Ni2 O8 Pb3 (11-23) (R-3m); ML-r2SCAN+U; ionization energy 6.5 eV
Ba1 Be1 O2 (110) (I-42d); ML-DFT (r2SCAN); ionization energy 3.7 eV
Ba1 O7 Sn2 Sr2 (221) (P4_2/mnm); ML-DFT (r2SCAN); ionization energy 4.6 eV
Cd1 O6 Pt2 Sn1 (11-1) (P2/m); ML-DFT (r2SCAN); ionization energy 5.6 eV
Ba2V2O7 (C2/c), (011) surface; ML-DFT (r2SCAN); ionization energy 6.5 eV
Na1 S2 Sc1 (10-14) (R-3m); ML-DFT (r2SCAN); ionization energy 5.5 eV
YAsO4 (P21/c), (112) surface; ML-r2SCAN+rVV10; ionization energy 7.8 eV
Ba2 Mo1 O6 Sc1 (211) (I4/mmm); ML-r2SCAN+rVV10; ionization energy 3.3 eV